ML-r2SCAN predicts that Cs5I6K in Pm-3m, cubic has an electronic band gap at the r2SCAN level without SOC of 4.59 eV.
ML-r2SCAN gives Zn6O5F2 in Pmm2 an electronic band gap at the r2SCAN level without SOC of 1.27 eV.
ML-r2SCAN predicts that P4SiSr4 in P4_2/nmc, tetragonal has an electronic band gap at the r2SCAN level without SOC of 0.79 eV.
ML-r2SCAN gives ClPoSb in P3m1, trigonal an electronic band gap at the r2SCAN level without SOC of 0.60 eV.